Surrogate-model predictions

With ML-predicted r2SCAN+rVV10, we obtain for hexagonal Zr₃Al₃C₅ (0001) on top of hexagonal WC (101̄1) a separation work of 2.88 J/m^2.
Calculations on trigonal HfTe₂ (0001) on top of tetragonal NbP (101) with ML-predicted r2SCAN+rVV10 yield a separation work of 0.56 J/m^2.
Calculations on cubic ScAs (100) on top of orthorhombic Ir₂Si (001) with ML-predicted r2SCAN+rVV10 yield a separation work of 2.44 J/m^2.
With ML-predicted r2SCAN+rVV10, we obtain for cubic Pd (100) on top of orthorhombic RuP₂ (101) (remark: this method failed a lab check: work of separation) a separation work of 3.43 J/m^2.